A fitted model's guesses for known or invented materials.

We ran ML-r²SCAN+rVV10 on potassium erbium sulfide (KErS2) (space group R-3m) and found that its enthalpy of formation is -2.23 eV/atom.
We ran ML-r2SCAN on Hf2Mo2In intermetallic (space group P3m1) and found that its enthalpy of formation is -0.11 eV/atom.